| formula | method | predicted bandgap of In0.4375Al0.5625As0.5P0.5 [eV] |
|---|---|---|
| junction between GaAs0.8125Sb0.1875 and In0.4375Al0.5625As0.5P0.5 on AlAs0.8125Sb0.1875(001) | ML-HSE06 with spin–orbit coupling | 2.02 |